Task: estimate the ML-r2SCAN+rVV10 result for bilayer TaIrTe4 (remark: this method failed a lab check).
Answer: ideal work of separation 0.353 J m⁻²

Task: estimate the ML-r2SCAN with HSE06's shift result for amorphous Si0.52Mg0.42B0.06O0.857N0.462 (remark: a learned potential made the glass; this method failed a lab check).
Answer: estimated optical band gap Eg from the Tauc plot 5.10 eV